# Machine-learning estimates for known or invented materials (not first-principles results)

With ML-r²SCAN+rVV10 and r²SCAN, we obtain for BaCaNa$_{2}$As$_{2}$ (P$\bar{3}$m1, trigonal) a hole Frohlich coupling of 1.42.
Calculations on an In$_{Ti}$ center in TiGeO$_{4}$ (Cmmm, orthorhombic) with ML-r²SCAN, against HSE06's band edges yield a defect's deepest level, from the nearer band edge of 0.448 eV.
With ML-r2SCAN, we obtain for Ti2PdAg9 (P4/mmm) an elastic constant (C33) of 144 GPa.
With ML-r2SCAN, we obtain for BaPd$_{2}$Ga (R$\bar{3}$m, rhombohedral) a colour CIELAB (L*) of 74.2.
Calculations on BaReBr$_{6}$ (P$\bar{1}$, triclinic) with ML-r²SCAN+rVV10 shifted to the HSE06 gap yield a birefringence at 589 nm of 0.153.
Calculations on CsCaPO$_{4}$ (P2$_{1}$/m, monoclinic) with ML-HSE06 yield a predicted band gap with spin-orbit coupling of 6.61 eV.
Calculations on HgRuO$_{4}$ (Pnc2, orthorhombic) with ML-r2SCAN yield a widest phonon gap of 88 cm-1.
With ML-r²SCAN+rVV10, we obtain for CuTeS$_{3}$ (P1, triclinic) a states at Fermi level of 0.279 per eV per atom.
With ML-HSE06, we obtain for a V$_{Sn}$ center in Na$_{2}$InAlSn$_{4}$ (C2, monoclinic) (remark: further charges may be stable) a transition level below conduction band (0/-1) of 0.40 eV.
Calculations on Rb2K2CdSb2 (R-3m) with ML-r²SCAN+rVV10 shifted to the HSE06 gap yield a refractive index at 589 nm (along c) of 4.04.
With ML-r2SCAN, we obtain for SrZnO$_{2}$ (P$\bar{4}$m2, tetragonal) an elastic constant (C13) of 77 GPa.
Calculations on ZrTi5Al3 (P63/mcm) with ML-r2SCAN yield an elastic constant (C12) of 77 GPa.